Within ML-r2SCAN meta-GGA, Mo2C (Pnma) is found to have a compression modulus of 309 GPa.
an In2GeTe(1 0 1) slab (I-42d) was studied in ML-r²SCAN+rVV10, where its surface energy equals 0.65 J/m².
Si2Ge4Mo3 (Pmmn) was studied in ML-r2SCAN meta-GGA, where its average linear thermal expansivity at T = 300 K equals 7.9 10⁻⁶/K.
Within ML-r²SCAN and r²SCAN+rVV10, Mg5Se3S2 (P21/c) is found to have a static εr of 16.2.
GaAlTe2S (Cc) was studied in ML-HSE06 hybrid DFT, where its estimated band gap equals 2.20 eV.
Within ML-r²SCAN+rVV10, a-Mg0.57Si0.43O1.43 (remark: a learned potential made the glass) is found to have a formation energy relative to the pure elements of -3.00 eV/atom.
Pb(001) on MoB(112) (α-MoB structure) was studied in ML-r²SCAN+rVV10 (remark: this method failed a lab check), where its work of separation equals 1.61 J/m².
Within ML-r2SCAN meta-GGA, Gd8Si3OS4 (R-3m) is found to have an estimated band gap of 0.00 eV.
Within ML-PBEsol + SOC, Pr2RhPt3 (R-3m) is found to have an electrical resistivity at 300 K of 41.6 μΩ-cm.
Within ML-r²SCAN+rVV10, the (10-10) surface of LaPtGa (P-62m) is found to have a work function φ of 2.69 eV.
Within ML-r2SCAN meta-GGA, a C20H22F4O6S2(1 1 -2) slab (C2) is found to have a valence band maximum below the vacuum level of 5.98 eV.
Within ML-r²SCAN+rVV10, a Ca10Pb3Si3(11-22) slab (P-62m) is found to have a surface energy of 0.85 J/m².
Within ML-r²SCAN+rVV10 with HSE06 band edges, a film of Al4C3(0001) on Ba3W2O9(11-20) is found to have an Ev(Al4C3) - Ev(Ba3W2O9) of 2.76 eV.
Within ML-r²SCAN with HSE06 band edges, a Ta2Ni/BeTe(001) stack (remark: this method failed a lab check) is found to have an n-SBH of 2.05 eV.
Within an ML model of a dielectric-dependent hybrid + SOC, a PbZrO3/NaSb0.5Ta0.5O3 heterostructure on SrHf0.75Ti0.25O3(001) (remark: this method failed a lab check) is found to have an Ec(NaTa0.5Sb0.5O3) - Ec(PbZrO3) of 0.07 eV.
Within ML-r²SCAN+rVV10, PbNp2Br8 (C2/m) is found to have an estimated band gap of 1.63 eV.
Within ML-r²SCAN+rVV10, CsRbTl2Cl4 (P2/m) is found to have an effective mass of a hole (m*h) of 2.45 m_e.
Within ML-r²SCAN+rVV10 with HSE06 band edges, Pmn21 Cu2MgSiSe4(010) on Pca21 HfO2(100) is found to have an Ev(Cu2MgSiSe4) - Ev(HfO2) of 3.14 eV.
Within ML-HSE06 hybrid DFT, K4FeTe3 (P2_1/m) is found to have an estimated band gap of 2.40 eV.
a film of InP(110) on NaScO2(0001) was studied in ML-r²SCAN+rVV10 with HSE06 band edges, where its Ev(InP) - Ev(NaScO2) equals -0.54 eV.
a crystalline AlNb/amorphous Al2O3 stack was studied in ML-r2SCAN meta-GGA (remark: a learned potential made the glass; this method failed a lab check), where its gate electrode EWF equals 3.86 eV.
A neutral Ni vacancy in Ag3BiNi4 (C2/m) (Ni-rich) was studied in ML-r²SCAN+rVV10, where its ΔEf equals 0.30 eV.
Within ML-DFT (PBEsol), Ta4C3 (R-3m) is found to have an electrical resistivity at 300 K of 18.9 μΩ-cm.
Within an ML model of a dielectric-dependent hybrid + SOC, a SrZrO3/Sr0.5Ba0.5HfO3 heterostructure on LSAT(001) (remark: this method failed a lab check) is found to have an Ev(SrZrO3) - Ev(Ba0.5Sr0.5HfO3) of -0.02 eV.